Machine-learning estimates, not calculations

rhombohedral CaGa$_{2}$As$_{2}$(10$\bar{1}$4) grown on monoclinic Y$_{2}$SiO$_{5}$(11$\bar{1}$) was studied in ML-r²SCAN+rVV10, where its ideal work of separation (W$_{sep}$) equals 1.3 J/m².

Within ML-r²SCAN+rVV10, I4/mmm HfH2(112) on Pmmn CuTe(001) is found to have an ideal work of separation (W$_{sep}$) of 1.3 J/m².

P-62m Pd2Si(11-21) on I4/mmm TiGa3(101) was studied in ML-r²SCAN+rVV10, where its ideal work of separation (W$_{sep}$) equals 3 J/m².

cubic YAg(100) grown on rhombohedral Pt$_{2}$Te$_{3}$(0001) was studied in ML-r²SCAN+rVV10, where its ideal work of separation (W$_{sep}$) equals 2.2 J/m².

cubic Pd(111) grown on cubic LaCd(111) was studied in ML-r²SCAN+rVV10, where its ideal work of separation (W$_{sep}$) equals 3.7 J/m².

Within ML-r²SCAN+rVV10, hexagonal YSi$_{2}$(11$\bar{2}$0) grown on orthorhombic GeSe(001) (remark: this method failed a lab check: work of separation) is found to have an ideal work of separation (W$_{sep}$) of 0.6 J/m².

tetragonal Gd$_{2}$BiO$_{2}$(001) grown on tetragonal MnIr(101) was studied in ML-r²SCAN+rVV10, where its ideal work of separation (W$_{sep}$) equals 2.9 J/m².

Within ML-r²SCAN+rVV10, Cmcm YSi(001) on Pnma NiSi(001) is found to have an ideal work of separation (W$_{sep}$) of 2.7 J/m².

Within ML-r²SCAN+rVV10, orthorhombic Cr$_{3}$C(001) grown on rhombohedral Pt$_{2}$Te$_{3}$(0001) is found to have an ideal work of separation (W$_{sep}$) of 2.3 J/m².

Within ML-r²SCAN+rVV10, I41/amd MoB(001) on I4/m Ta4N5(001) is found to have an ideal work of separation (W$_{sep}$) of 3.8 J/m².

monoclinic ZnWO$_{4}$(010) grown on tetragonal BiOF(001) was studied in ML-r²SCAN+rVV10, where its ideal work of separation (W$_{sep}$) equals 0.5 J/m².

Within ML-r²SCAN+rVV10, Ga(010) on NaTaO3(010) (orthorhombic perovskite structure) (remark: this method failed a lab check: a work of adhesion's change between two substrates) is found to have a separation work of 0.5 J/m².

Within ML-r²SCAN+rVV10, hexagonal CuScO$_{2}$(11$\bar{2}$0) grown on orthorhombic FeP$_{2}$(101) is found to have an ideal work of separation (W$_{sep}$) of 1.3 J/m².

Ag(111)/Ti-terminated Ti$_{3}$SiC$_{2}$(0001) was studied in ML-r²SCAN+rVV10 (remark: this method has passed no lab check, and failed one on pairs that react), where its separation work equals 3.3 J/m².

P41212 SiO2(001) on Fm-3m K2SnCl6(100) was studied in ML-r²SCAN+rVV10, where its ideal work of separation (W$_{sep}$) equals 1.6 J/m².

Within ML-r²SCAN+rVV10, hexagonal YSi$_{2}$(11$\bar{2}$0) grown on trigonal Mg$_{3}$Sb$_{2}$(10$\bar{1}$1) (remark: this method failed a lab check: work of separation) is found to have an ideal work of separation (W$_{sep}$) of 0.8 J/m².